# Estimates from a network trained on simulations for real and hypothetical materials

Q: What does ML-r²SCAN+rVV10 give for ZnInZrTe₂Se (space group Cmcm, #63) (remark: probably metallic, and in good metals electrons carry most of the heat)?
A: The κ_min is 0.425 W m⁻¹ K⁻¹.